These calculated values have been blurred a little, so none is exact

According to approximate HSE06, the nearest-neighbour pair of substitutional Hf on the Al site and N substituting for O in α-Al2O3 (R-3c) has a neutral-state association energy of 4.57 eV.

At the approximate HSE06 level, the V_O defect paired with the As_Si substitutional defect at nearest-neighbour distance in α-quartz SiO2 (P3221) (remark: the host may rearrange around As_Si–v_O(+2); As_Si–v_O(+2) may not be converged) shows a charge-conserving binding energy for As_Si(+1) + v_O(+1) → As_Si–v_O(+2) of 1.5 eV.

At the approximate HSE06 level, the In_Sn-N_O pair in rutile SnO2 (remark: In_Sn–N_O(+4) may not be converged) shows a depth of the +4/+3 level below the CBM of 1.34 eV.

At the approximate HSE06 level, Ca substituting for Hf next to S substituting for O in monoclinic HfO2 (remark: the host may rearrange around Ca_Hf–S_O(+6); Ca_Hf–S_O(+6) may not be converged; the host may rearrange around Ca_Hf(0); the host may rearrange around S_O(+6); S_O(+6) may not be converged) shows a defect-pair binding energy for Ca_Hf(0) + S_O(+6) → Ca_Hf–S_O(+6) of 1.4 eV.

At the approximate HSE06 level, magnesium substituting for gallium in β-Ga2O3 shows a CBM-referenced depth of ε(+1/0) of 4.13 eV.

According to approximate HSE06, Sc in place of one Hf atom next to substitutional Sc on the Hf sublattice in Hf0.5Zr0.5O2 in hafnia's polar orthorhombic form, with Hf and Zr in alternate (001) planes has a E_B (neutral) of 0.91 eV.

At the approximate HSE06 level, C in place of one Si atom paired with a vacancy on the Si site in 4H-SiC (remark: C_Si–v_Si(+1) can rearrange into a lower defect; C_Si–v_Si can rearrange into a lower defect) shows a ε(+1/0) above the valence band maximum of 0.46 eV.

According to approximate HSE06, a nearest-neighbor pair of Hf in place of one Al atom and substitutional B on the Al sublattice in wurtzite AlN has a 0/-1 ionization level above the VBM of 5.71 eV.

At the approximate HSE06 level, a complex of lanthanum on the hafnium site and a titanium atom occupying a hafnium site in zircon-type HfSiO4 shows a ε(-2/-3) referenced to the valence band edge of 6.54 eV.

According to approximate HSE06, Zn occupying one Ga site and the Cd-on-Ga substitution on neighbouring sites in wurtzite GaN (P63mc) has a binding energy (positive if they attract) (Cd_Ga(0) + Zn_Ga(-1) → Cd_Ga–Zn_Ga(-1)) of 0.25 eV.

According to approximate HSE06, the La_Zr-F_i complex in monoclinic ZrO2 (P21/c) (remark: La_Zr–F_i(+1) can rearrange into a lower defect; the host may rearrange around La_Zr–F_i(+1); a lower state of La_Zr–F_i(+1) may be missing; the host may rearrange around La_Zr–F_i(0)) has a +1/0 level below the conduction band minimum of 5.13 eV.